Estimates for ideal, clean interfaces

{"formula": "orthorhombic CrB(010) on an orthorhombic Pd2B(010) substrate", "xc": "ML-r²SCAN+rVV10", "interface separation energy [J/m2]": 3.96}
{"formula": "Be(0001) on a rutile-type RuO2(110) substrate", "xc": "ML-r²SCAN+rVV10", "remark": "this method has passed no lab check, and failed one on pairs that react", "work of interfacial separation per unit area [J/m2]": 3.87}
{"formula": "R-3m PtTe(0001) on Fm-3m HgF2(111)", "xc": "ML-r²SCAN+rVV10", "remark": "this method failed a lab check: work of separation", "interface separation energy [J/m2]": 0.79}
{"formula": "rhombohedral LaAlO3(11-20) on an orthorhombic Sr2SnS4(100) substrate", "xc": "ML-r²SCAN+rVV10", "interface separation energy [J/m2]": 0.57}